These calculated values have been blurred a little, so none is exact.

Using approximate HSE06, we find that the 3D migration barrier for manganese hopping between interstitial positions in strontium titanate (I4/mcm, tetragonal, tetragonal, q=+2, unpaired electrons: 3) (remark: If the spin changes on the way, to 5 unpaired electrons, the barrier in r2SCAN in the smaller cell could be as low as 1.53 eV) is about 2.52 eV.
Note that the approximate HSE06 partitioning energy (bulk Si minus bulk Si0.75Ge0.25) for C_Ge or C_Si at the interface between Si and the Si0.75Ge0.25(001) substrate (areal density 1.66 × 10¹⁴ cm⁻²) (remark: the alloy is an ordered stand-in) is about -0.02 eV.
The work of adhesion W_adh for rigid separation that approximate r2SCAN+rVV10 assigns to monolayer PdS2 on Co(0001) (remark: the sheet didn't stay whole) is about 2.14 J m-2.
Property: migration barrier within the (0 0 1) plane; system: the gold–vacancy pair moving on the titanium sublattice in titanium (P63/mmc, hexagonal, hcp); approximate r2SCAN value: 1.2 eV.
In this work, the electron Schottky barrier for cubic VIr3 (110)/rhombohedral SrCN2 (01-12) (remark: this method failed a lab check: a barrier's change between two metals on one substrate) at the approximate r2SCAN+rVV10 with HSE06 band edges level is 1.9 eV.
